Estimates for ideal, clean interfaces

monoclinic MoO₂ (101̄)/rhombohedral ZnPtF₆ (011̄2) junction
functional: ML-r²SCAN+rVV10
remark: this method failed a lab check: work of separation
work of separation: 1.11 J m-2

Fm-3m SrCl2(111) on Fm-3m PbSe(110)
functional: ML-r²SCAN+rVV10
work of separation: 0.3 J m-2

orthorhombic In₄Te₃ (010)/cubic InAs (100) junction
functional: ML-r²SCAN+rVV10
work of separation: 0.44 J m-2

P-6m2 WC(10-10) on P63/mmc Lu(10-11)
functional: ML-r²SCAN+rVV10
work of separation: 4.33 J m-2

interface between La (001) and Ti₂N (101)
functional: ML-r²SCAN+rVV10
remark: this method has passed no lab check, and failed one on pairs that react
work of separation: 2.45 J m-2

B2 NdHg (110)/cubic Nb₃Pt (110) junction
functional: ML-r²SCAN+rVV10
work of separation: 2.96 J m-2

wolframite-type ZnWO₄ (010)/tetragonal BaS₃ (001) junction
functional: ML-r²SCAN+rVV10
work of separation: 0.41 J m-2

P213 PtAl(111) on P63/mmc MoSe2(0001)
functional: ML-r²SCAN+rVV10
remark: this method failed a lab check: work of separation
work of separation: 0.99 J m-2

B2 HoHg (110)/fcc Cu (110) junction
functional: ML-r²SCAN+rVV10
work of separation: 2.94 J m-2

α-Co₂Si (101)/hexagonal Li₃P (101̄0) junction
functional: ML-r²SCAN+rVV10
remark: this method failed a lab check: work of separation
work of separation: 1.81 J m-2

tetragonal Ba₂Nb₅O₉ (001)/hexagonal YCuO₂ (112̄0) junction
functional: ML-r²SCAN+rVV10
remark: this method failed a lab check: work of separation
work of separation: 1.55 J m-2

cubic CoAl (100)/bcc Cr (100) junction
functional: ML-r²SCAN+rVV10
work of separation: 5.21 J m-2

orthorhombic Pd₂B (110)/hexagonal ZnO (101̄0) junction
functional: ML-r²SCAN+rVV10
remark: this method failed a lab check: work of separation
work of separation: 1.37 J m-2

rhombohedral SrNiF₆ (112̄0)/orthorhombic CaCl₂ (100) junction
functional: ML-r²SCAN+rVV10
work of separation: 0.52 J m-2

Pm-3m Ba3SnO(100) on Pbcn FeAl3Si2(001)
functional: ML-r²SCAN+rVV10
work of separation: 1.85 J m-2

interface between Sr (111) and OsO₂ (101)
functional: ML-r²SCAN+rVV10
remark: this method has passed no lab check, and failed one on pairs that react
work of separation: 2.64 J m-2

tetragonal NbRu (110)/hexagonal WSe₂ (0001) junction
functional: ML-r²SCAN+rVV10
remark: this method failed a lab check: work of separation
work of separation: 1.17 J m-2

orthorhombic Pd₂B (101)/fcc Cu (111) junction
functional: ML-r²SCAN+rVV10
work of separation: 2.94 J m-2

face-centered cubic Al (100)/rhombohedral MoS₂ (0001) junction
functional: ML-r²SCAN+rVV10
remark: this method failed a lab check: work of separation
work of separation: 0.42 J m-2

cubic LuMg (110)/orthorhombic V₃B₄ (001) junction
functional: ML-r²SCAN+rVV10
work of separation: 3.48 J m-2

Pm-3m Ca3PN(110) on I4/mmm Na4OI2(001)
functional: ML-r²SCAN+rVV10
work of separation: 0.23 J m-2

tetragonal Sn (110)/hexagonal AlB₂ (101̄2) junction
functional: ML-r²SCAN+rVV10
work of separation: 1.35 J m-2

hexagonal TaB₂ (0001)/cubic LaNi₂ (100) junction
functional: ML-r²SCAN+rVV10
work of separation: 4.05 J m-2

monoclinic TaSb₂ (001)/orthorhombic Zr₃AlN (010) junction
functional: ML-r²SCAN+rVV10
work of separation: 3.34 J m-2